Learned estimates of DFT results for possibly hypothetical materials (not first-principles results).

1. Nb5Te4(110)/BaSnO3(100): ML-r2SCAN+rVV10 (remark: this method failed a lab check) interfacial work of separation 1.1 J/m^2
2. LaSb(100)/CaMg2As2(0001): ML-r2SCAN+rVV10 (remark: this method failed a lab check) interfacial work of separation 0.8 J/m^2
3. FeCo(110)/Ti3B4(001): ML-r2SCAN+rVV10 (remark: this method failed a lab check) interfacial work of separation 3.5 J/m^2
4. RbHoSe2(10-14)/ZnSiAs2(110): ML-r2SCAN+rVV10 (remark: this method failed a lab check) interfacial work of separation 0.5 J/m^2